{"compound": "ScFe2Pt9", "space_group": "P4/mmm", "method": "ML-r²SCAN", "ωp [eV]": 3.98}